# Predictions of a model fitted to DFT for real and hypothetical materials

Ir2Rh3Be3 (space group Immm) by ML-r2SCAN, quasi-harmonic to first order -> average linear CTE at 300 K (r2SCAN) 7.7 ppm/°C
TaAlCu6Ge4 (space group Cm) by ML-r2SCAN, quasi-harmonic to first order -> average linear CTE at 300 K (r2SCAN) 15.0 ppm/°C